Estimates, from a fitted model

For each compound: ML-estimated Debye θ [K]; ML-estimated fusion temperature [K]; ML-estimated atomic volume [Å³]
EuGaC: 300 1500 19.00
FeCr2: 540 1700 11.80
ScNbTa: 210 1900 20.0
Na2SbAu0.1Cu0.9: 230 900 24.6
CoPdVSi: 320 1600 12.61
InGaO2Se: 300 1400 16.78
Ga8Pt3Y3: 280 1400 18.29
Hf6ON: 260 2400 17.17